Surrogate-model predictions

[estimated r2SCAN+rVV10] cubic PbTe(111)/rhombohedral RbSmS2(0001) junction: work of separation = 0.6 J/m²
[estimated r2SCAN+rVV10] tetragonal TiAl(001)/hexagonal TaSi2(0001) junction: work of separation = 4.9 J/m²
[estimated r2SCAN+rVV10] cubic Pb(100)/trigonal CaCd2Sb2(01-11) junction (remark: this method failed a lab check: work of separation): work of separation = 0.6 J/m²
[estimated r2SCAN+rVV10] hexagonal YGa2(10-11)/hexagonal Os(0001) junction: work of separation = 3.5 J/m²
[estimated r2SCAN+rVV10] tetragonal Ga2Te5(100)/cubic SrF2(111) junction: work of separation = 0.2 J/m²
[estimated r2SCAN+rVV10] trigonal Ti2O(0001)/tetragonal CaHBr(001) junction (remark: this method failed a lab check: work of separation): work of separation = 0.4 J/m²
[estimated r2SCAN+rVV10] P42/mnm MoO2(001) on P4/nmm TaMoN(001): work of separation = 2 J/m²
[estimated r2SCAN+rVV10] rhombohedral SrSn2As2(0001)/cubic LaRu2(111) junction: work of separation = 1.5 J/m²
[estimated r2SCAN+rVV10] Cd(0001) on top of Sr-terminated SrHfO3(010) (remark: this method failed a lab check: a work of adhesion's change between two substrates): work of separation = 0.7 J/m²
[estimated r2SCAN+rVV10] cubic Pt(110)/tetragonal Cr5B3(101) junction: work of separation = 5.3 J/m²
[estimated r2SCAN+rVV10] hexagonal Hf(10-10)/cubic ScPt3(100) junction: work of separation = 5.3 J/m²
[estimated r2SCAN+rVV10] Ag(111) on top of KTaO3(110) (remark: this method failed a lab check: a work of adhesion's change between two substrates): work of separation = 0.6 J/m²
[estimated r2SCAN+rVV10] hexagonal FeSn(10-10)/cubic PtIn2(111) junction: work of separation = 1.4 J/m²
[estimated r2SCAN+rVV10] cubic PbS(100)/trigonal MgI2(0001) junction: work of separation = 0.2 J/m²
[estimated r2SCAN+rVV10] cubic CoGa(110)/orthorhombic Ag2SO4(011) junction (remark: this method failed a lab check: work of separation): work of separation = 1.4 J/m²
[estimated r2SCAN+rVV10] hexagonal TaB2(10-11)/hexagonal Pt2B(10-10) junction: work of separation = 3.1 J/m²
[estimated r2SCAN+rVV10] Ce(111) on B-ended ScB2(11−21) (aluminium diboride structure) (remark: this method has passed no lab check, and failed one on pairs that react): work of separation = 4 J/m²
[estimated r2SCAN+rVV10] tetragonal In2S3(001)/tetragonal BaO2(001) junction: work of separation = 0.7 J/m²
[estimated r2SCAN+rVV10] hexagonal SrPd5(11-21)/cubic Rh(111) junction: work of separation = 3.4 J/m²
[estimated r2SCAN+rVV10] I4mm BaSrTi2O6(110) [perovskite (100)] on Fm-3m LiH(100): work of separation = 1.6 J/m²
[estimated r2SCAN+rVV10] orthorhombic BaMgF4(010)/rhombohedral Ba3Nb2O8(01-12) junction: work of separation = 0.9 J/m²
[estimated r2SCAN+rVV10] cubic Co2MnAl(111)/hexagonal Sc5Si3(0001) junction: work of separation = 3.7 J/m²
[estimated r2SCAN+rVV10] tetragonal Zr9S2(001)/cubic TiRe(100) junction: work of separation = 5.8 J/m²
[estimated r2SCAN+rVV10] Pm-3m TbZn(111) on Pm-3m TiTc(100): work of separation = 3.8 J/m²
[estimated r2SCAN+rVV10] Ni(111) on top of W2C(111) (remark: this method has passed no lab check, and failed one on pairs that react): work of separation = 3.8 J/m²
[estimated r2SCAN+rVV10] cubic HfMo2(100)/cubic ThN(100) junction: work of separation = 3.6 J/m²
[estimated r2SCAN+rVV10] cubic HfC(100)/tetragonal MnF2(100) junction (remark: this method failed a lab check: work of separation): work of separation = 1.3 J/m²
[estimated r2SCAN+rVV10] Fd-3m PrPt2(110) on P4/mmm NbRu(101): work of separation = 3.7 J/m²
[estimated r2SCAN+rVV10] cubic Tl2PtCl6(111)/rhombohedral Bi2Te3(0001) junction: work of separation = 0.3 J/m²
[estimated r2SCAN+rVV10] P63/mmc Ti2AlC(0001) on Fm-3m ScS(100): work of separation = 2.5 J/m²
[estimated r2SCAN+rVV10] hexagonal Hf(0001)/rhombohedral CdCl2(0001) junction (remark: this method failed a lab check: work of separation): work of separation = 1.8 J/m²
[estimated r2SCAN+rVV10] cubic ZnS(100)/tetragonal ZnGa2Se4(100) junction: work of separation = 1 J/m²